## YSiCN (Pmn21, orthorhombic)
ML-r²SCAN results
optical dielectric constant calculated with r2SCAN: 7.49

## Na2CoGeO4 (Pc, monoclinic)
ML-HSE results
ion-clamped dielectric constant: 2.79